Machine-learning estimates, not calculations

Pnnm CuSe$_{2}$(001) on top of Cmcm YGe(001) | ML-r²SCAN+rVV10 | work of separation (WoS) 2.21 J m⁻²
Fm-3m Ni(110) on top of P4$_{2}$/mnm TaO$_{2}$(100) | ML-r²SCAN+rVV10 | work of separation (WoS) 2.04 J m⁻²
R-3 ZnPtF$_{6}$(01-12) on top of P6$_{3}$/mmc MoS$_{2}$(0001) | ML-r²SCAN+rVV10 | work of separation (WoS) 0.23 J m⁻²
Fm-3m Rh(111) on P6/mmm LaGa2(0001) | ML-r²SCAN+rVV10 | work of separation (WoS) 4.05 J m⁻²
P-3m1 Ti2O(10-10) on F-43m ZnSe(110) | ML-r²SCAN+rVV10 (remark: this method failed a lab check: work of separation) | work of separation (WoS) 2.41 J m⁻²
Pm-3m ScAl$_{3}$(111) on top of Pm-3m LaMg(110) | ML-r²SCAN+rVV10 | work of separation (WoS) 2.01 J m⁻²
Fm-3m Pt(111) on top of Im-3m K(100) | ML-r²SCAN+rVV10 | work of separation (WoS) 1.81 J m⁻²
Pm-3m PrHg(110) on top of Fm-3m Mg$_{2}$Si(110) | ML-r²SCAN+rVV10 (remark: this method failed a lab check: work of separation) | work of separation (WoS) 1.57 J m⁻²